Estimated by a model fitted to DFT

formula, method, remark, work of separation [J/m²]
Cr(110) deposited on cubic CuI(110), ML-estimated r²SCAN+rVV10, this method failed a lab check: work of separation, 1.6
TlBr(110) deposited on Cu2SnS3(010), ML-estimated r²SCAN+rVV10, -, 0.59
TiO2(101) [I4_1/amd] deposited on Sr2B2O5(101), ML-estimated r²SCAN+rVV10, -, 1.08
Fm-3m NaBr(110) on R-3c Al2O3(0001), ML-estimated r²SCAN+rVV10, -, 1.01
P4/mmm NbIr(110) on Pnma TiB(210), ML-estimated r²SCAN+rVV10, -, 4.95
ScNi2(111) deposited on hexagonal BN(0001), ML-estimated r²SCAN+rVV10, this method failed a lab check: work of separation, 1.02
tetragonal YSi2(001) deposited on TbTe(100), ML-estimated r²SCAN+rVV10, -, 1.03
AlB2-type YSi2(10-11) deposited on Sn(100), ML-estimated r²SCAN+rVV10, -, 1.18
Pm-3m MgAg(110) on P63/mmc Be(10-11), ML-estimated r²SCAN+rVV10, -, 2.09
fcc Co(111) deposited on TiRu(111), ML-estimated r²SCAN+rVV10, -, 4.13
TmOI(001) deposited on CaZn2P2(10-11), ML-estimated r²SCAN+rVV10, -, 0.37
InGaAs2(100) [zincblende (110)] deposited on PbF4(001), ML-estimated r²SCAN+rVV10, -, 2.09
Ce(111) on LaOCl(001) (matlockite structure), ML-estimated r²SCAN+rVV10, this method failed a lab check: a work of adhesion's change between two substrates, 0.77
Fm-3m ZrN(100) on Pm-3m LaAlO3(100), ML-estimated r²SCAN+rVV10, this method failed a lab check: work of separation, 1.68
MoP(10-10) deposited on monoclinic HfZrO4(001) [ferroelectric hafnia (100)], ML-estimated r²SCAN+rVV10, this method failed a lab check: work of separation, 0.91
VS4(11-1) deposited on TeO2(100), ML-estimated r²SCAN+rVV10, -, 0.2